Approximate values: calculated results with some random noise added.

Based on approximate HSE06+SOC, the valence band offset (first layer relative to the second layer) for a GaAsSb (62.5% Sb)/GaAsSb (43.75% Sb) heterostructure grown on InP(001) is estimated at 0.2 eV.
For a system consisting of Si0.875Ge0.125/Si0.1875Ge0.8125 on Si(001), the approximate HSE06+SOC valence band offset (first layer relative to the second layer) is about -0.83 eV.
The approximate dielectric-dependent hybrid+SOC result for the valence band offset (first layer relative to the second layer) of a β-Al0.75In0.25GaO3/β-Al1.5In0.25Ga0.25O3 heterostructure grown on β-Al1.25Ga0.75O3(010) (remark: this method failed a lab check: barrier for holes) is about 0.3 eV.
Next is a HgMgS (12.5% Hg)/Hg0.3125Zn0.1875Cd0.5S heterostructure grown on GaAs(001), where approximate HSE06+SOC puts the valence band offset (first layer relative to the second layer) at about -0.76 eV.
Property: valence band offset (first layer relative to the second layer); system: an In0.1875Al0.625Ga0.1875N/InAlN (12.5% In) heterostructure grown on GaN(0001) (remark: this method failed a lab check: barrier for holes); approximate HSE06+SOC value: 0.3 eV.
The valence band offset (first layer relative to the second layer) obtained with approximate HSE06+SOC for an In0.5Al0.5As0.9375Sb0.0625/InAs heterostructure grown on AlP0.1875Sb0.8125(001) is 0.03 eV.
Approximate HSE06+SOC puts the valence band offset (first layer relative to the second layer) for a Zn0.875Cd0.125Se0.4375Te0.5625/ZnTe heterostructure grown on ZnTe(001) at -0.23 eV.
For a ZnSTe (43.75% Te)/ZnSe heterostructure grown on GaAs(001), the valence band offset (first layer relative to the second layer) expected from approximate HSE06+SOC is 0.7 eV.
Q: What is the approximate HSE06+SOC valence band offset (first layer relative to the second layer) for a GaAsSb (68.75% Sb)/InAs heterostructure grown on GaAs0.3125Sb0.6875(001)? A: about 0.42 eV.
Here the valence band offset (first layer relative to the second layer) for an InGaP (31.25% In)/In0.0625Al0.9375As0.125P0.875 heterostructure grown on GaAs(001) is given by approximate HSE06+SOC as 0.23 eV.
Using approximate HSE06+SOC, we find that the valence band offset (first layer relative to the second layer) for an In0.6875Al0.3125As0.9375Sb0.0625/In0.3125Al0.6875As0.75Sb0.25 heterostructure grown on GaAs0.25Sb0.75(001) is -0.1 eV.
Next is an AlSb/In0.1875Al0.8125As0.25Sb0.75 heterostructure grown on InAs(001), where approximate HSE06+SOC puts the valence band offset (first layer relative to the second layer) at about 0.13 eV.
Going by approximate HSE06+SOC, the valence band offset (first layer relative to the second layer) for a GaAsP (87.5% P)/AlGaP (81.25% Al) heterostructure grown on GaP(001) should be 0.6 eV.
The approximate HSE06+SOC valence band offset (first layer relative to the second layer) for an In0.625Ga0.375As0.4375P0.5625/InP heterostructure grown on InP(110) is about 0.15 eV.
Approximate HSE06+SOC | Cd0.875Mg0.125Te/Hg0.5625Mg0.4375Te on CdTe(110) | valence band offset (first layer relative to the second layer) | -0.25 eV
When an InAs0.1875P0.75Sb0.0625/Zn0.75Cd0.25S0.4375Te0.5625 heterostructure grown on InP(110) is treated with approximate HSE06+SOC, the valence band offset (first layer relative to the second layer) is about 0.43 eV.
In approximate HSE06+SOC, the valence band offset (first layer relative to the second layer) associated with a GaSb/In0.5Al0.0625Ga0.4375Sb heterostructure grown on GaSb(001) is about -0.22 eV.
The approximate HSE06+SOC result for the valence band offset (first layer relative to the second layer) of an AlGaP (56.25% Al)/AlP heterostructure grown on AlP(110) is 0.5 eV.
